Surrogate-model predictions

Crystal & Case & Method & Reaction energy gain for Sr_Hf(0) + W_Hf(+2) → Sr_Hf–W_Hf(+2) [eV] \\
\hline
polar orthorhombic HfO2 & nearest-neighbor pair of W substituting for Hf and Sr replacing a Hf atom & ML-estimated HSE06 & 0.43 \\